Estimates from a network trained on simulations.

Within ML-r2SCAN+rVV10, the (3-1-21) surface of rhombohedral Ga18CdP18S in R3 (from the bulk band edges) is found to have an IP of 5.48 eV.

Within ML-r2SCAN, the (110) surface of cubic Ca12SiO20 in I23 (from the bulk band edges) is found to have an IP of 4.52 eV.

The (10-17) surface of Al3In2Ga5N10 in R3 (from the bulk band edges) was studied in ML-r2SCAN, where its IP equals 5.79 eV.

The (100) surface of CsAlNb2O7 in Pmc21 (from the bulk band edges) was studied in ML-r2SCAN, where its IP equals 5.13 eV.

Within ML-r2SCAN, the (121) surface of monoclinic Cr2YRbO8 in P2/c (from the bulk band edges) is found to have an IP of 7.90 eV.

Within ML-r2SCAN+U, the (100) surface of monoclinic MnCrO6Se in P2_1 (from the bulk band edges) is found to have an IP of 7.41 eV.

Within ML-r2SCAN+U, the (101) surface of tetragonal NiNaTl2F6 in I4/mmm (from the bulk band edges) is found to have an IP of 6.16 eV.

The (0001) surface of Bi2MnSnO6 in R3 (from the bulk band edges) was studied in ML-r2SCAN+U, where its IP equals 4.37 eV.

Within ML-r2SCAN+rVV10, the (010) surface of triclinic FeC6H2O4N2·2H2O in P-1 (from the bulk band edges) is found to have an IP of 4.55 eV.

Within ML-HSE06, the (201) surface of tetragonal LaHTe in P4/nmm (from the bulk band edges) is found to have an IP of 4.79 eV.

Within ML-r2SCAN, the (31-1) surface of monoclinic TaSrON2 in C2/m (from the bulk band edges) is found to have an IP of 4.59 eV.

The (001) surface of monoclinic ZrPO4F in C2/m (from the bulk band edges) was studied in ML-r2SCAN, where its IP equals 9.88 eV.